Machine-learning estimates, not calculations

Pm-3m SrMg (111)/Pnma Ni$_2$Ge (001) interface / estimated r²SCAN+rVV10 / work of separation: 2.86 J/m^2
Pm-3m BaSnO3(110) on Pna21 BiInO3(100) / estimated r²SCAN+rVV10 / work of separation: 2.63 J/m^2
P6/mmm ZrB$_2$ (0001)/P-3m1 Ni$_2$In$_3$ (10-10) interface / estimated r²SCAN+rVV10 / work of separation: 3.52 J/m^2
P6$_3$/mmc BN (0001)/Pnma LaAsTe (101) interface / estimated r²SCAN+rVV10 / work of separation: 0.26 J/m^2